Surrogate-model predictions

* monoclinic HfO2, nearest-neighbour configuration of the Cr_i defect and one S atom in place of a host O atom: ML-estimated HSE06 (remark: shallow levels aren't counted) transition level above valence band (0/-1) 4.87 eV
* ZnO, interstitial Cr carrying total charge 0, wurtzite: estimated HSE06 kinetic barrier to long-range diffusion 1.09 eV
* zinc-blende GaP, Re substituting for Ga and La substituting for Ga side by side: ML-estimated HSE06 binding energy (positive if they attract) (Fermi level at mid-gap) 0.23 eV
* 4H-SiC, interstitial vanadium atom paired with a Si-on-C antisite: estimated HSE06 E_bind (energy cost of separating the pair) for neutral pair from neutral constituents 0.64 eV
* monoclinic ZrO2 (P21/c), F substituting for O in the first coordination shell of P substituting for Zr: surrogate HSE06 (remark: shallow levels aren't counted) CBM-referenced depth of ε(-2/-4) 0.15 eV
* α-Al2O3, one Ta atom in place of a host Al atom and Li at a site normally held by Al side by side: ML-predicted HSE06 neutral-state association energy 10.14 eV
* β-Ga2O3, interstitial Li immediately neighbouring the Ga monovacancy: ML-HSE06 binding energy in the neutral charge state 4.49 eV
* bixbyite In2O3, Na_i-O_i complex: ML-HSE06 binding energy (Fermi level at mid-gap) 0.28 eV
* crystalline InGaZnO4, with Ga and Zn ordered in rows, complex of sodium at a zinc site and zirconium on the indium site: estimated HSE06 binding energy evaluated at the conduction band's bottom 0.43 eV
* cubic diamond (C), Mg on C's site next to Te on C's site: ML-estimated HSE06 binding energy of the neutral pair 6.77 eV
* alpha-BeO, nearest-neighbour pair of one Hf atom in place of a host Be atom and As substituting for O: surrogate HSE06 reaction energy gain for As_O(-1) + Hf_Be(+2) → As_O–Hf_Be(+1) 2.53 eV
* tungstenite (WS2) (P63/mmc), N at a site normally held by S and the Si_S substitutional defect side by side: surrogate HSE06 (remark: shallow levels aren't counted) 0/-1 level, VBM-referenced 0.34 eV
* NiSi (Pnma), Li_Si bound to a nearest-neighbour Si vacancy, orthorhombic: ML-estimated r2SCAN long-range migration barrier 1.71 eV
* rock-salt MgO, I_O + V_O complex carrying total charge +1: estimated HSE06 energy barrier for diffusion (excluding formation) 4.61 eV
* AlAs (F-43m), migration of interstitial tellurium, zinc-blende, charge -2: ML-predicted r2SCAN migration barrier 1.25 eV
* wurtzite GaN (P63mc), Sc at a site normally held by Ga immediately neighbouring the As_Ga substitutional defect: ML-estimated HSE06 binding energy (positive if they attract) (As_Ga(0) + Sc_Ga(0) → As_Ga–Sc_Ga(0)) 0.25 eV
* hexagonal La2O3, F_O-Na_La complex: estimated HSE06 (remark: shallow levels aren't counted) +1/-1 level, VBM-referenced 1 eV
* GaAs (F-43m), S migration by the interstitial mechanism, zinc-blende, charge +1: ML-estimated r2SCAN rate-limiting migration barrier 0.93 eV
* CuAu-I ordered InGaAs2, Ni_In-Si_In complex, an ordered alloy: estimated HSE06 stabilization energy of the pair in Ni_In(-1) + Si_In(+1) → Ni_In–Si_In(0) 0.2 eV
* TiO2, -3 state of vacancy-assisted P on Ti sites (with V_Ti), anatase: surrogate r2SCAN hopping barrier for long-range diffusion 2.59 eV
* beta-Si3N4 (P63/m), nearest-neighbor pair of interstitial C and substitutional Zr on the Si sublattice: ML-HSE06 (remark: shallow levels aren't counted) 0/-1 thermodynamic level below the CBM 2.53 eV
* Hf0.5Zr0.5O2 in hafnia's polar orthorhombic form, with Hf and Zr in alternate (001) planes, Co_i defect immediately neighbouring the Ba-on-Zr substitution: ML-estimated HSE06 (remark: shallow levels aren't counted) E(0/-1) − E_VBM 3.06 eV
* rutile GeO2, Ga substituting for Ge adjacent to the Mg_Ge substitutional defect: ML-HSE06 complex binding energy for total charge -1 0.34 eV
* wurtzite AlN (P63mc), Ca substituting for Al in the first coordination shell of the Sn_Al substitutional defect: ML-estimated HSE06 complex binding energy for total charge +1 0.16 eV
* zinc-blende GaSb (F-43m), single Y atom replacing Ga and Ge occupying one Ga site on neighbouring sites: ML-estimated HSE06 binding energy (positive if they attract) (Ge_Ga(+1) + Y_Ga(0) → Ge_Ga–Y_Ga(+1)) 0.04 eV
* Ge-I, Cu_i-Li_i pair: ML-estimated HSE06 (remark: shallow levels aren't counted) +2/0 thermodynamic level below the CBM 0.11 eV